LiTi2Zn3 in P63/mmc
functional: ML-r²SCAN
estimated band gap: 0.00 eV

ordered CdW0.5Mo0.5O3 in P4/ncc
functional: ML-r2SCAN+U
estimated band gap: 0.58 eV

Sc4TiB4 in Immm
functional: ML-r²SCAN
estimated band gap: 0.00 eV

K2Zn3SnP4 in Cm
functional: ML-r²SCAN
estimated band gap: 0.18 eV